Machine-learning estimates, not calculations

| Formula | Space group | Case | Method | Remark | Result |
|---|---|---|---|---|---|
| SiC | F-43m | 0 state of Zr atom at an interstitial site, 3C | ML-r2SCAN | - | migration barrier 1.86 eV |
| rutile TiO2 | P42/mnm | C_Ti substitutional defect directly beside the Ga_Ti substitutional defect | ML-HSE06 | - | energy released by the reaction C_Ti(+1) + Ga_Ti(0) → C_Ti–Ga_Ti(+1) 0.55 eV |
| AlAs | - | Ru interstitial [+2], zinc-blende | ML-r2SCAN | - | diffusion barrier 1.44 eV |
| β-Ga2O3 | - | nearest-neighbor pair of a Cu_i interstitial and a V_Ga vacancy | surrogate HSE06 | - | binding energy, neutral complex from neutral partners 6.49 eV |
| wurtzite AlN | - | substitutional Se on the N sublattice paired with substitutional Y on the Al sublattice | surrogate HSE06 | - | binding energy (positive if they attract) (Se_N(0) + Y_Al(0) → Se_N–Y_Al(0)) 0.27 eV |
| ferroelectric orthorhombic HfO2 | - | Sr in place of one Hf atom beside As on the O site | ML-estimated HSE06 | shallow levels aren't counted | (+5/+3) level measured from the valence band maximum 1.44 eV |
| zinc-blende GaAs | - | Zn on the Ga site beside Na at a Ga site | ML-HSE06 | shallow levels aren't counted | -2/-3 charge-state transition energy above the VBM 0.75 eV |
| rutile SnO2 | - | Se at an O site beside N at an O site | surrogate HSE06 | shallow levels aren't counted | thermodynamic charge transition level (+1/0) from the valence band 1.75 eV |
| zincite (ZnO) | - | In in place of one Zn atom next to Se in place of one O atom | estimated HSE06 | - | binding energy evaluated at the conduction band's bottom -0.08 eV |
| cubic In2O3 | - | Be on In's site next to interstitial K | estimated HSE06 | - | binding energy (Fermi level at mid-gap) 0.97 eV |
| C-type Y2O3 | - | substitutional boron on the yttrium sublattice beside aluminum replacing an yttrium atom | estimated HSE06 | - | stabilization energy of the pair in Al_Y(+1) + B_Y(+1) → Al_Y–B_Y(+2) 0.92 eV |
| Co | P63/mmc | C on the Co site paired with a Co vacancy, hcp | ML-estimated r2SCAN | - | migration enthalpy 0.92 eV |
| WSe2 | P63/mmc | Ga migration by the interstitial mechanism, bulk 2H, charge +3 | ML-predicted r2SCAN | - | migration barrier 1.14 eV |
| germanium | - | single Ge interstitial as a nearest neighbour of interstitial Li | ML-estimated HSE06 | - | binding energy (positive if they attract) (Fermi level at mid-gap) 0.45 eV |
| BAs | - | Y_B–V_B complex in charge state -3, zinc-blende | estimated HSE06 | - | migration enthalpy 4 eV |
| SiGe | F-43m | +1 state of interstitial Lu, ordered zinc-blende | ML-estimated HSE06 | - | long-range migration barrier 1.89 eV |
| silicon | - | Co_Si with a neighbouring V_Si with charge -1 | estimated r2SCAN | - | migration energy 1.42 eV |
| WC-type TaN | - | Sr on the N site paired with a N vacancy | ML-r2SCAN | - | migration barrier 4.83 eV |
| ceria (CeO2) | Fm-3m | C_O-Ti_Ce complex | surrogate HSE06 | - | reaction energy gain for C_O(+2) + Ti_Ce(0) → C_O–Ti_Ce(+2) 1.94 eV |
| zircon, ZrSiO4 | - | F substituting for O immediately neighbouring the Zn_Zr substitutional defect | ML-predicted HSE06 | - | binding energy in the neutral charge state 5.8 eV |
| bixbyite Sc2O3 | - | N_O-W_Sc complex | ML-estimated HSE06 | - | binding energy of the +2 complex 2.27 eV |
| MoS2 | - | mobile interstitial Si [-2], bulk 2H | ML-predicted r2SCAN | - | migration barrier 1.14 eV |
| α-quartz SiO2 | - | extra, interstitial Cu atom next to a Na atom at an interstitial site | ML-estimated HSE06 | - | binding energy associated with Cu_i(-1) + Na_i(+1) → Cu_i–Na_i(0) 1.8 eV |
| crystalline InGaZnO4, with Ga and Zn ordered in rows | - | interstitial As, q = +5 | ML-r2SCAN | - | migration barrier 2.04 eV |